Estimates for ideal, clean interfaces

Crystal; Functional; Work of separation [J/m²]
Mo₂N (001) on top of ScAl₃ (100); surrogate r2SCAN+rVV10; 3.8
I4/mmm OsAl2(001) on P63/mmc MoTe2(0001); surrogate r2SCAN+rVV10; 0.9